orthorhombic La6Ru2Bi (space group Immm) by ML-r2SCAN => plasma frequency 1.79 eV
tetragonal LiBaTeF (space group P4/nmm) by ML-r2SCAN+rVV10 => bulk modulus 39.2 GPa
tetragonal Mo6AgC (space group P4mm) by ML-r2SCAN => resistivity at 300 K 32.8 μΩ cm
TiSi2 on AlGaN2(0001) by ML-r2SCAN with HSE06 band edges (remark: this method failed a lab check) => electron barrier 1.37 eV